Estimated by a model fitted to DFT

Q: What does ML-r2SCAN+rVV10 give for P63/mmc La(0001) on C2 Ni5Ge3(100)?
A: The work of separation is 3.1 J m-2.

Task: estimate the ML-r2SCAN+rVV10 result for 413 MAX phase AlTi4N3(0001) on top of hexagonal BaAg5(0001).
Answer: work of separation 3.1 J m-2